Compound & Symmetry & System & Theory & VBM depth below vacuum [eV] \\
\hline
tetragonal CaCu(VO$_{4}$)(OH) & P4/m & (100) slab & ML-DFT (r2SCAN) & 6.14 \\